Surrogate-model predictions

When a complex of oxygen substituting for carbon and an extra, interstitial lithium atom in 4H-SiC (space group P63mc) is calculated with surrogate HSE06, the charge-neutral pair binding energy is 1.43 eV.